formula, symmetry, theory, result
RbEuPS4, "Pna2_1, orthorhombic", ML-HSE06 hybrid DFT, electronic permittivity 4.01
Cu2Ti3O8, "P6_3mc, hexagonal", ML-r²SCANh, electronic permittivity 5.48
Y3Si7BiO20, Cmc21, ML-HSE06 hybrid DFT, electronic permittivity 2.87
ZrSi5B4H2C4O11, "P-3m1, trigonal", ML-r2SCAN meta-GGA, electronic permittivity by r2SCAN 3.25